Surrogate-model predictions

bixbyite Sc2O3, interstitial W (W_i) diffusion, charge state +6 by ML-estimated HSE06 -> migration barrier 2.48 eV
GeO2 (space group P3121), Fe migration by the interstitial mechanism, α-quartz, charge 0 by ML-r²SCAN -> migration barrier 0.42 eV
tetragonal ZrO2, interstitial Fe (Fe_i) diffusion, charge state +2 by surrogate r²SCAN -> migration barrier 1.9 eV
SiC (space group F-43m), As migration by the interstitial mechanism, 3C, charge -1 by ML-estimated r²SCAN -> migration barrier 1.83 eV